Fd-3m LaRu2(100) on Pnma SrCO3(001) was studied in ML-r2SCAN+rVV10 (remark: this method failed a lab check), where its work of separation equals 0.93 J/m².

The (11-1) surface of VMoSiO5 (C2/c) was studied in ML-r2SCAN+U, where its surface energy equals 1.48 J/m².

Within ML-r2SCAN+rVV10, NaInSnBr6 (P312, trigonal) is found to have an electron effective mass of 0.59 electron masses.

Within ML-HSE06 + SOC, the Hg0.625Zn0.375S0.8125Te0.1875/Zn0.0625Cd0.625Mg0.3125S interface, coherently strained to (001)-oriented Ge (remark: this method failed a lab check) is found to have a hole barrier from the first layer into the second of 1.10 eV.

non-crystalline HfBOxNy (Hf:B = 79:21, O:N = 89:11) was studied in ML-r2SCAN+rVV10 (remark: a learned potential made the glass), where its density equals 8.46 g/cm³.

SnBS3 (P2_1/c, monoclinic) was studied in ML-r2SCAN+rVV10, where its mean lattice thermal conductivity with one isotope of each element at 300 K by the Boltzmann equation in r2SCAN equals 0.74 W/(m K).

Te in Al at 800 K was studied in ML-r²SCAN, where its free energy of segregation to grain boundaries equals -1.07 eV.

Within ML-r2SCAN+U+rVV10, Mn3Br7Cl (P3m1, trigonal) is found to have a predicted band gap of 0.00 eV.

YTi2Co9 (R-3m, rhombohedral) was studied in ML-r²SCAN, where its predicted band gap equals 0.00 eV.

Within ML-r2SCAN+rVV10, amorphous Si15Ga50Al35 (remark: a learned potential made the glass) is found to have a Young's modulus of 80 GPa.

Fe2H6C17SN8 (P21/m) was studied in ML-r2SCAN+rVV10 (remark: without LO-TO splitting), where its highest zone-center phonon equals 3144 cm⁻¹.

Pa2AlZnCrSe4S5 (Fmm2, orthorhombic) was studied in ML-r2SCANh, where its formation energy equals -1.36 eV per atom.